Estimates, from a fitted model

# ML-estimated Debye θ [K]
K0.95Ni1.86Se1.94O0.06, 204
vanadium germanide V3.95Ge0.05, 394
samarium strontium copper phosphide Sm0.31Sr0.69Cu3P, 309
SrSb2Ru2, 238
strontium iron germanide SrFe2Ge2, 307
cobalt vanadium oxide Co2V4O, 439
Rh0.93O1.96S0.04, 500
zirconium iron boride Zr7Fe4B10, 596
intermetallic LiLa2Au2Sn4, 205
gallium manganese sulfide Ga2MnS5, 296
Cs0.01Zr0.99As1.58Se0.39, 350
La3Pt4Ge4, 232
Ba2Eu3Sb3, 174
scandium palladium sulfide ScPdS, 290
silver gallium arsenide AgGa2As2, 264
sodium chromium molybdenum sulfide Na2Cr2Mo2S, 309
Ce0.01La2.99Ni2B2N2.9, 324
PrNiTeN (P4/nmm), 240
Sr2CuTe0.61W0.39O6, 398
ScAgPd4, 288
Ba3Cr2(SiO4)3, 456
intermetallic Bi7Mo3, 158
Dy2Ta2Si2As, 326
copper potassium cobalt sulfide Cu0.276K0.644Co2.07S4 (Fd-3m), 321
intermetallic Na2Ni, 214
SAu3, 115
Sn0.988Sb0.012Te, 201
TiPt2, 309
SiAg8SnO8, 200
Au0.49Pt0.51Te2, 188
intermetallic Zr3Mo7, 365
intermetallic HfZnCo, 312